{"formula": "Ru(0001) on top of LiTaO3(11−20)", "xc": "ML-r2SCAN+rVV10", "remark": "this method failed a lab check", "work of separation [J/m²]": 1.8}
{"formula": "Ga(010) on VN(110) (rock salt structure)", "xc": "ML-r2SCAN+rVV10", "remark": "this method failed a lab check", "work of separation [J/m²]": 2.4}
{"formula": "Al3Sc(111) on top of TiAl-ended Ti3AlC(111)", "xc": "ML-r2SCAN+rVV10", "remark": "this method failed a lab check", "work of separation [J/m²]": 3.5}
{"formula": "Co(0001) on top of KCl(001)", "xc": "ML-r2SCAN+rVV10", "remark": "this method failed a lab check", "work of separation [J/m²]": 0.4}
{"formula": "V(110) on top of YSi(111)", "xc": "ML-r2SCAN+rVV10", "remark": "this method failed a lab check", "work of separation [J/m²]": 3.3}
{"formula": "Ir(111) on top of corundum-structured In2O3(0001)", "xc": "ML-r2SCAN+rVV10", "remark": "this method failed a lab check", "work of separation [J/m²]": 1.2}
{"formula": "Cd(0001) on NaF(001) (rock salt structure)", "xc": "ML-r2SCAN+rVV10", "remark": "this method failed a lab check", "work of separation [J/m²]": 0.3}
{"formula": "Sr(111) on Al-ended Ti2AlC(0001) (211 MAX structure)", "xc": "ML-r2SCAN+rVV10", "remark": "this method failed a lab check", "work of separation [J/m²]": 1.5}